Estimated by a model fitted to DFT

| Formula | Symmetry | System | Method | Remark | Result |
|---|---|---|---|---|---|
| Ge | - | Cr on interstitial sites, q = 0, diamond-cubic | ML-HSE06 | - | kinetic barrier to long-range diffusion 0.61 eV |
| anatase TiO2 | - | Sc_Ti substitutional defect immediately neighbouring one Li atom in an interstitial position | estimated HSE06 | shallow levels aren't counted | transition level above valence band (+1/0) 0.76 eV |
| 3C-SiC | - | substitutional Ge on the Si site as a nearest neighbour of one Ge atom in place of a host Si atom | ML-estimated HSE06 | - | Fermi-level-dependent binding energy at mid-gap -0.06 eV |
| polar orthorhombic HfO2 | - | Be at a Hf site next to Zr replacing a Hf atom | ML-HSE06 | - | energy lowering upon pairing, Be_Hf(+1) + Zr_Hf(0) → Be_Hf–Zr_Hf(+1) 0.18 eV |
| hexagonal GaN | - | interstitial Mn atom and Al on the Ga sublattice side by side | ML-HSE06 | - | energy lowering upon pairing, Al_Ga(0) + Mn_i(+1) → Al_Ga–Mn_i(+1) 0.08 eV |
| tetragonal ZrO2 | - | Hf interstitial, q = +4 | surrogate HSE06 | - | energy barrier for diffusion (excluding formation) 2.41 eV |
| bixbyite Sc2O3 | - | nearest-neighbour configuration of the C-on-O substitution and substitutional As on the O site | ML-predicted HSE06 | - | complex binding energy, As_O(+1) + C_O(+4) → As_O–C_O(+5) 2.97 eV |
| hexagonal La2O3 | P-3m1 | Be on the La sublattice as a nearest neighbour of the As-on-La substitution | estimated HSE06 | shallow levels aren't counted | transition level above valence band (+1/-1) 2.7 eV |
| YOF | - | substitutional Ba on the Y sublattice diffusing with a Y vacancy [-4], rhombohedral | ML-estimated r2SCAN | - | hopping barrier for long-range diffusion 2.96 eV |
| silicon | - | nearest-neighbour pair of Fe at an interstitial site and a single O interstitial | ML-predicted HSE06 | - | pair binding energy for a Fermi level at mid-gap 0.44 eV |
| rhombohedral LaAlO3 | - | Ca on La's site next to Sc on La's site | ML-estimated HSE06 | shallow levels aren't counted | ε(+2/+1) − E_V 0.06 eV |
| c-BN | - | Nb on B's site next to S on N's site | ML-estimated HSE06 | - | complex binding energy, Nb_B(0) + S_N(+1) → Nb_B–S_N(+1) 0.46 eV |
| bixbyite In2O3 | - | single Na atom replacing In next to one Cu atom in an interstitial position | ML-predicted HSE06 | - | binding energy associated with Na_In(-2) + Cu_i(+1) → Na_In–Cu_i(-1) 1.57 eV |
| zircon (ZrSiO4) | - | Mg occupying one Si site paired with substitutional Sc on the Zr site at nearest-neighbour distance | ML-predicted HSE06 | - | binding energy (positive if they attract) (Mg_Si(0) + Sc_Zr(-1) → Mg_Si–Sc_Zr(-1)) 0.44 eV |
| bixbyite Y2O3 | - | aluminum in place of one yttrium atom next to a Co_i interstitial | ML-HSE06 | - | binding energy (positive if they attract) (Al_Y(+1) + Co_i(+2) → Al_Y–Co_i(+3)) 0.92 eV |
| β-Ga2O3 | - | Li_Ga-Ta_Ga pair | ML-HSE06 | - | binding energy (positive if they attract) (Li_Ga(0) + Ta_Ga(+2) → Li_Ga–Ta_Ga(+2)) 0.57 eV |